Estimates, from a fitted model

For each compound: ML-estimated modulus of compression [gigapascals]; ML-estimated volume per atom [Å³]; ML-estimated Debye temperature Θ_D [K]; ML-estimated formation enthalpy [eV/atom]
C7S5 (P2_1/c, No. 14) is 8.3 17.9 203 0.35
CeGa is 57 26 233 -0.65
Cu2Ge2Lu is 107 16.3 313 -0.48
ZrNb2 is 139 19.8 201 -0.05
GeNi2 is 178 11.6 339 -0.31
Mn2W3S8 is 66 18.4 268 -0.9
SnCu2 is 103 15.4 289 -0.05
BaTe0.4Se0.6 is 37.1 38 190 -2.2
TiAu1.576B0.394 is 178 15.3 262 -0.48
Y2Si2Pb2O9 is 88 14.0 372 -2.9
Sb2.2As1.8 is 44.0 26 232 -0.04
GaNbCu2 is 149 13.9 297 -0.19
TiFe3S5 is 73 16.3 370 -0.9
Y7C2I12As is 23.7 34 160 -1.4
Ba3Co2O8 is 77 15.0 308 -2.1
PdBa is 36.1 30 159 -0.58
Ba2Y2Ge is 30.6 35 181 -0.46
CaZrSiO5 is 118 12.6 565 -3.5
Ca4AlSi2AgSe10 is 46.0 24 241 -1.3
Ce2PbNi9 (P6/mmm, No. 191) is 137 14.5 311 -0.32
Mg0.3Fe0.7O is 154 9.9 561 -2.0
Be0.1Hg0.9Te is 44.0 32 140 -0.19
IS3 is 10.8 30 151 0.04
Zn0.01Cd0.99S is 61 25 217 -0.78